# Output of a DFT surrogate for known or invented materials

Formula; Symmetry; Theory; Remark; Result
Sr in Mo at 550 K; -; ML-r2SCAN; -; Gibbs free energy of grain boundary segregation -2.24 eV
CuIn2O4; P212121; ML-r2SCAN; without LO-TO splitting; highest-frequency Γ mode without LO–TO splitting 633 cm^-1